# ML estimates for known or invented materials (not calculations)

We ran ML-r2SCAN on Cs$_2$MgPo$_2$ in Ibam and found that its compression modulus is 12.6 GPa.